BaSi$_{3}$ in contact with Al$_{2}$O$_{3}$ was studied in ML-r²SCAN (remark: a learned potential made the glass; this method failed a lab check), where its effective work function equals 3.35 eV.